Machine-learning estimates, not calculations

| compound | theory | remark | W_sep [J/m2] |
|---|---|---|---|
| Pm-3m TbHg(110) on R-3m NiCl2(0001) | ML-r²SCAN+rVV10 | this method failed a lab check: work of separation | 0.86 |
| TiO2(100) (P42/mnm) with a K2O(111) overlayer | ML-r²SCAN+rVV10 | - | 0.54 |
| VP(10-10) with a PdSb2(110) overlayer | ML-r²SCAN+rVV10 | - | 1.88 |
| Pnma PtSi(011) on P-3m1 Ta2C(0001) | ML-r²SCAN+rVV10 | - | 3.94 |
| Hf5Ge3(10-10) with a Ta4AlC3(0001) overlayer | ML-r²SCAN+rVV10 | - | 4.32 |
| Pd3Sn(100) with a SrHg(111) overlayer | ML-r²SCAN+rVV10 | - | 2.55 |
| CuGaO2(01-12) with a Co2FeAl(110) overlayer | ML-r²SCAN+rVV10 | this method failed a lab check: work of separation | 1.68 |
| Im-3m W(110) on I41/amd ScPO4(110) | ML-r²SCAN+rVV10 | this method failed a lab check: work of separation | 1.3 |
| Pd(100) with a BaMoO3(111) overlayer | ML-r²SCAN+rVV10 | - | 3.4 |
| VFeSb(110) with a V3Ge(110) overlayer | ML-r²SCAN+rVV10 | this method failed a lab check: work of separation | 4.06 |
| Pm-3m LaCd(111) on Pm-3m NbRh3(111) | ML-r²SCAN+rVV10 | - | 3.39 |
| Fm-3m NiSi2(110) on Fm-3m Rh2P(110) | ML-r²SCAN+rVV10 | - | 3.45 |
| Li3Sb(110) with a Pt2Si(112) overlayer | ML-r²SCAN+rVV10 | this method failed a lab check: work of separation | 1.85 |
| P63/mmc MnTe(10-10) on R-3m KErS2(10-14) | ML-r²SCAN+rVV10 | - | 0.29 |
| interface between Ce(111) and ThO2(110) | ML-r²SCAN+rVV10 | this method failed a lab check: a work of adhesion's change between two substrates | 1.78 |
| cubic ZnS(100) with a SiS2(110) overlayer | ML-r²SCAN+rVV10 | - | 0.2 |
| WS2(0001) with a Te4O9(0001) overlayer | ML-r²SCAN+rVV10 | - | 0.26 |
| P6/mmm ThNi2(0001) on P2/c ScTaO4(010) | ML-r²SCAN+rVV10 | this method failed a lab check: work of separation | 1.24 |
| Au(100) with a Mo(100) overlayer | ML-r²SCAN+rVV10 | - | 3.75 |
| Pnma Ir2Si(001) on Pm-3m RbCaF3(110) | ML-r²SCAN+rVV10 | this method failed a lab check: work of separation | 0.68 |
| interface between Ir(111) and Li2O(110) | ML-r²SCAN+rVV10 | this method failed a lab check: a work of adhesion's change between two substrates | 1.46 |
| Pm-3m ScPd3(100) on Pm-3m YbPd(111) | ML-r²SCAN+rVV10 | - | 3.05 |
| IrSi(101) with a MgAu(100) overlayer | ML-r²SCAN+rVV10 | - | 2.74 |
| rhombohedral CuAlO2(11-20) with a PtGe2(010) overlayer | ML-r²SCAN+rVV10 | this method failed a lab check: work of separation | 0.95 |